Estimates from a network trained on simulations for known or invented materials

* AlGd3N4 (No. 36), carriers: holes: ML-HSE06 with spin-orbit coupling where it matters, averaged at 300 K, over all directions ⟨mh*⟩ (HSE06) 1.0 m₀
* U2NiO6 (No. 8): ML-r²SCAN+U incompressibility 144 GPa
* Cs2O (No. 194): ML-r²SCAN+rVV10 shear modulus 6 GPa
* C impurity in Ir at T = 600 K: ML-DFT-r2SCAN intergranular segregation free energy -1.2 eV
* Si(111)–TiH2 interface, with Sb segregated at the interface: ML-r²SCAN with HSE06 band edges (remark: this method failed a lab check) Schottky barrier Φn 0.2 eV
* ordered HgSb0.5As0.5 (010) surface (No. 19): ML-r²SCAN+rVV10 specific surface energy 0.4 J m-2
* BL La2GeBr2 (SG #166): ML-r²SCAN+rVV10 (remark: this method failed a lab check) work of separation 0.20 J m-2
* PdZnF6 (No. 148): ML-DFT-r2SCAN static dielectric constant 6.2
* La0.5Y0.5ScO3/LaAl0.5Ga0.5O3 heterojunction grown on LSAT(001): an ML model of a dielectric-dependent hybrid with spin–orbit coupling (remark: this method failed a lab check) valence band offset ΔEv (positive if lower in LaAl0.5Ga0.5O3) 0.1 eV
* glaserite-type V2YbK3O8: ML-DFT-HSE06 estimated bandgap 4.5 eV
* Ba6HfSn13Te14S9 (R3), temperature: 300: ML-r²SCAN+rVV10 average LTC at 300 K excluding isotope scattering, from r2SCAN Boltzmann transport calculations 0.4 W/mK
* Au8Mn4Ca3Cs3 (No. 125): ML-DFT-r2SCAN heat of formation -0.4 eV per atom
* PbZr0.25Sn0.75O3/Ba0.5Sr0.5Zr0.25Hf0.75O3 heterojunction grown on BaZrO3(001): an ML model of a dielectric-dependent hybrid with spin–orbit coupling (remark: this method failed a lab check) valence band offset ΔEv (positive if lower in Ba0.5Sr0.5Zr0.25Hf0.75O3) 0.9 eV
* melt-quenched amorphous Ta0.64La0.26Al0.1O2.14: ML-r²SCAN+rVV10 (remark: a learned potential made the glass) modulus of elasticity in tension 89 GPa
* NaMnCr2O8·2H2O (No. 12): ML-DFT-r2SCAN heat of formation -1.6 eV per atom
* Au6Pd6Ni2Ti3 (No. 127): ML-DFT-r2SCAN incompressibility 176 GPa